{"formula": "YCuSe₂", "sg": "Pnma", "xc": "ML-r²SCAN", "predicted band gap [eV]": 1.6}
{"formula": "Be₂CdS₃", "sg": "P3̄m1", "xc": "ML-r²SCAN", "predicted band gap [eV]": 2.2}
{"formula": "KGaUF₆", "sg": "P2₁/c", "xc": "ML-r2SCAN+rVV10", "predicted band gap [eV]": 1.1}
{"formula": "YAgF₄", "sg": "P6̄", "xc": "ML-TASK", "predicted band gap [eV]": 4.7}
{"formula": "Mo5As4Se6", "sg": "R3m", "xc": "ML-vdW-DF-cx", "predicted band gap [eV]": 0.5}
{"formula": "RbNaTaNbO₆", "sg": "P4/mmm", "xc": "ML-r2SCAN+rVV10", "predicted band gap [eV]": 2.0}
{"formula": "AgAu₄In", "sg": "Cmmm", "xc": "ML-r²SCAN", "predicted band gap [eV]": 0.0}
{"formula": "Ho₂ZnS₄", "sg": "Pm", "xc": "ML-r²SCAN", "remark": "4f levels left out", "predicted band gap [eV]": 2.2}
{"formula": "Rb₂TaNbO₆", "sg": "P3m1", "xc": "ML-r²SCAN", "predicted band gap [eV]": 3.0}
{"formula": "Cu₂InGaTe₂Se₂", "sg": "C2", "xc": "ML-r2SCAN+rVV10", "predicted band gap [eV]": 0.4}
{"formula": "V₂Zn₃CrMo₂Ru₆", "sg": "Cmcm", "xc": "ML-r²SCAN", "predicted band gap [eV]": 0.0}
{"formula": "CaY₂Mg₆Sc₂", "sg": "P6̄2m", "xc": "ML-r²SCAN", "predicted band gap [eV]": 0.0}
{"formula": "Ca₂Ni₃O₈", "sg": "R3̄m", "xc": "ML-r2SCAN+U", "predicted band gap [eV]": 1.1}
{"formula": "Tb3H9C3S4Br4", "sg": "P-1", "xc": "ML-r2SCAN+rVV10", "remark": "4f levels left out", "predicted band gap [eV]": 3.7}
{"formula": "InPt4Au", "sg": "F-43m", "xc": "ML-r²SCAN", "predicted band gap [eV]": 0.0}
{"formula": "Y₂MgNi₂", "sg": "P4/mbm", "xc": "ML-r²SCAN", "predicted band gap [eV]": 0.0}
{"formula": "Ti₃In₇BiPb₇", "sg": "C2/m", "xc": "ML-r2SCAN+rVV10", "predicted band gap [eV]": 0.0}
{"formula": "Hf8Al3Zn4Co8IrPd8", "sg": "P3m1", "xc": "ML-r²SCAN", "predicted band gap [eV]": 0.0}
{"formula": "AgAl₂O(BO₃)₂", "sg": "C2", "xc": "ML-r²SCAN", "predicted band gap [eV]": 0.7}
{"formula": "Yb3La8Zn3", "sg": "Immm", "xc": "ML-r²SCAN", "predicted band gap [eV]": 0.0}
{"formula": "ReGeAuO", "sg": "Cmcm", "xc": "ML-r²SCAN", "predicted band gap [eV]": 0.0}
{"formula": "AlCd5Mn6", "sg": "Cmmm", "xc": "ML-r²SCAN", "predicted band gap [eV]": 0.0}
{"formula": "Cs2RbSi3Br5F10", "sg": "P1", "xc": "ML-r²SCAN", "predicted band gap [eV]": 5.4}
{"formula": "Nb2S5", "sg": "P-3m1", "xc": "ML-r2SCAN+rVV10", "predicted band gap [eV]": 0.0}